A fitted model's guesses for possibly hypothetical materials (not simulated directly).

[ML-r²SCAN] InTh3As4 (Pm-3m, no. 221): estimated VBM–CBM gap = 0.0 eV
[ML-r2SCAN+rVV10 on a learned potential's paths] Cu2HgSnSe4 (I-42m, no. 121), interstitial Cu (Cu_{i}) diffusion, path: the easiest: activation barrier for hopping = 0.2 eV
[ML-r2SCAN+rVV10 with HSE06 band edges] Ge (100)/SrS2 (112) interface: band offset VBM(film) − VBM(substrate) = 1.1 eV
[ML-r²SCAN] Ca2Ni (Fm-3m, no. 225) (remark: without LO-TO splitting): top zone-centre optical mode = 186 cm-1
[ML-r2SCAN+rVV10] C8H11Cl2NPtSe (P-1): hole eff. mass = 9 mₑ
[ML-r2SCAN+rVV10 with HSE06 band edges] ZnSe (F-43m), Li on Zn's site (remark: further charges may be stable): trap level E_t − E_v (+/0) = 0.0 eV
[ML-r2SCAN+U] Mg2Cr3O8 (P-1, no. 2), at a temperature of 300 K: lattice thermal conductivity without isotope scattering = 10 W/m-K
[ML-HSE] Ba2TiSiP4 (F222, no. 22), (100) surface, from the bulk band edges: VBM depth below vacuum = 4.5 eV
[ML-r²SCAN] Mg2Pd8Pt3 (P-1, no. 2): estimated VBM–CBM gap = 0.0 eV
[ML-r2SCAN+rVV10] a-Si28.1La14.5O16.1N41.3 (remark: a learned potential made the glass): modulus of elasticity = 130 GPa
[ML-r2SCAN+rVV10] Ga (010)/single-layer HfS2 contact: unrelaxed work of adhesion = 0.6 J m-2
[ML-HSE] Cd2Si2AsP3 (C2, no. 5), C_{As} defect (remark: further charges may be stable): acceptor ionization energy (0/-) = 0.0 eV
[ML-r²SCAN] CsInHf7O16 (P1): hole eff. mass = 7 mₑ
[ML-r2SCAN+rVV10, without spin-orbit coupling, averaged at 300 K, over all directions] Be2YBiO6 (Fm-3m, no. 225): direction-averaged hole mass = 2.1 mₑ
[ML-r²SCAN] Zn2Co2Cu5P2 (P4/mbm, no. 127): plasma frequency = 3.2 eV
[ML-HSE] LiFe2I6 (C2/c, no. 15): estimated VBM–CBM gap = 1.9 eV
[ML-r²SCAN] Pd3Cu2Au3 (Pmmm, no. 47): plasma frequency = 6.0 eV
[ML-r2SCAN+U] NaCo2TeO6 (R3, no. 146): average electron effective mass = 4 mₑ
[ML-r²SCAN] LaSc5Ru4 (P4/mmm, no. 123), (101) surface: r2SCAN E_ad(COOH) = -3.0 eV
[ML-r²SCAN] Y2HfTaRu4 (P4/mmm, no. 123): intraband plasma energy at the r2SCAN level = 4.7 eV
[ML-r²SCAN] Mn2Ir5Ge (Pna21, no. 33): bulk modulus B_0 = 252 GPa
[ML-r2SCAN+rVV10] amorphous germanium-tellurium-sulfur (5 at.% Ge, 27 at.% Te and 68 at.% S) (remark: a learned potential made the glass): formation energy E_f = 0.1 eV atom⁻¹
[ML-r2SCAN+rVV10 with HSE06 band edges] Pm-3m VTc(110) on F-43m Li2AgSb(110), fit 2 (remark: this method failed a lab check): electron injection barrier = 0.6 eV
[ML-r²SCAN] KBa3NbO6 (R-3c, no. 167) (remark: without LO-TO splitting): top zone-centre optical mode = 650 cm-1
[an ML model of a learned potential] amorphous Sb73Al27 oxynitride with 23% N: mass per unit volume = 4.8 g/cc
[ML-HSE] LaYTi2N2O4 (P1, no. 1): electronic dielectric constant = 6.2
[ML-r²SCAN] Sc2RuSi2 (P4/mbm), (211) surface: E_surf = 1.8 J m-2
[ML-r2SCAN+rVV10] Cs2ZnO2 (I4/mmm, no. 139): shear elastic modulus = 9 GPa
[ML-r2SCAN, quasi-harmonic to first order] Mg2Sc2O5 (Cmcm, no. 63): mean linear thermal expansion coefficient at room temperature from r2SCAN = 10 ppm/K
[ML-r²SCAN] amorphous SiO2/HfO2 interface with 3.6×10¹⁴ cations per cm² (50% Be, 50% Tl) added as an oxide layer (remark: a learned potential made the glass; this method failed a lab check; the HfO2 is largely crystalline): threshold voltage shift = -0.72 V
[ML-r2SCAN+rVV10 with HSE06 band edges] Cr (100)/single-layer ZrS2 contact (remark: this method failed a lab check): electron injection barrier = 0.7 eV
[ML-r²SCAN] amorphous Sc50Te50 oxide (remark: a learned potential made the glass): static dielectric constant ε_0 = 18